Estimated by a model fitted to DFT

| crystal | system | method | remark | transition level above valence band (+2/+1) [eV] |
|---|---|---|---|---|
| hexagonal GaN | nearest-neighbour pair of the N monovacancy and an extra Co atom between lattice sites | ML-predicted HSE06 | shallow levels aren't counted | 1.95 |